1. MnZnPd2Pt2O2 (P21/m): ML-r²SCAN (remark: probably metallic, and in good metals electrons carry most of the heat) theoretical minimum κ_L 0.825 W m-1 K-1
2. Bi3As2Te2 (No. 12): ML-r2SCAN+rVV10 (remark: probably metallic, and in good metals electrons carry most of the heat) theoretical minimum κ_L 0.309 W m-1 K-1
3. PbMnV2O8 (No. 12): ML-r2SCAN+U theoretical minimum κ_L 0.89 W m-1 K-1
4. CaCoF5 (No. 14): ML-r²SCAN theoretical minimum κ_L 1.07 W m-1 K-1
5. Si5Sn3Se (No. 193): ML-r²SCAN (remark: probably metallic, and in good metals electrons carry most of the heat) theoretical minimum κ_L 0.616 W m-1 K-1
6. Mg2TeS (No. 160): ML-r2SCAN+rVV10 theoretical minimum κ_L 0.567 W m-1 K-1
7. Ca6Yb2Dy9Sc3Ag4 (No. 123): ML-r²SCAN (remark: probably metallic, and in good metals electrons carry most of the heat) theoretical minimum κ_L 0.378 W m-1 K-1
8. Ca2Hf5Si4 (No. 69): ML-r²SCAN (remark: probably metallic, and in good metals electrons carry most of the heat) theoretical minimum κ_L 0.745 W m-1 K-1
9. VNiZn2 (Cmcm): ML-r²SCAN (remark: probably metallic, and in good metals electrons carry most of the heat) theoretical minimum κ_L 1.09 W m-1 K-1
10. WRh3In2 (No. 123): ML-r²SCAN (remark: probably metallic, and in good metals electrons carry most of the heat) theoretical minimum κ_L 0.90 W m-1 K-1
11. NiRhPtAl (No. 119): ML-r²SCAN (remark: probably metallic, and in good metals electrons carry most of the heat) theoretical minimum κ_L 1.06 W m-1 K-1
12. Ca2Ag4Al3Sn (P-4m2): ML-r²SCAN (remark: probably metallic, and in good metals electrons carry most of the heat) theoretical minimum κ_L 0.580 W m-1 K-1
13. Rb2Ge(IO3)6 (No. 148): ML-r²SCAN theoretical minimum κ_L 0.686 W m-1 K-1
14. Sr2TiPd (No. 99): ML-r²SCAN (remark: probably metallic, and in good metals electrons carry most of the heat) theoretical minimum κ_L 0.398 W m-1 K-1
15. Zr3Se (No. 82): ML-r²SCAN (remark: probably metallic, and in good metals electrons carry most of the heat) theoretical minimum κ_L 0.790 W m-1 K-1
16. molybdenum monoboride (No. 63): ML-r²SCAN (remark: probably metallic, and in good metals electrons carry most of the heat) theoretical minimum κ_L 2.14 W m-1 K-1
17. DyAl3 (No. 194): ML-r²SCAN (remark: probably metallic, and in good metals electrons carry most of the heat) theoretical minimum κ_L 0.93 W m-1 K-1
18. BaTa16B6C12 (No. 127): ML-r²SCAN (remark: probably metallic, and in good metals electrons carry most of the heat) theoretical minimum κ_L 1.33 W m-1 K-1
19. C4H14Br4N2Pb (No. 2): ML-r2SCAN+rVV10 theoretical minimum κ_L 0.522 W m-1 K-1
20. Ta3Cu (P4/mmm): ML-r²SCAN (remark: probably metallic, and in good metals electrons carry most of the heat) theoretical minimum κ_L 0.692 W m-1 K-1
21. Tm2Sc6Ti4N9O3 (P-42m): ML-r²SCAN (remark: probably metallic, and in good metals electrons carry most of the heat) theoretical minimum κ_L 2.01 W m-1 K-1
22. Mg3Pd2Cu (No. 65): ML-r²SCAN (remark: probably metallic, and in good metals electrons carry most of the heat) theoretical minimum κ_L 0.804 W m-1 K-1
23. BaCeN2 (P63/mmc): ML-r²SCAN theoretical minimum κ_L 0.805 W m-1 K-1
24. SrLa3VO8 (No. 63): ML-r²SCAN theoretical minimum κ_L 0.92 W m-1 K-1